Estimates, from a fitted model

compound | ML-estimated static dielectric constant
Fe0.2La1.8O3 = 20.3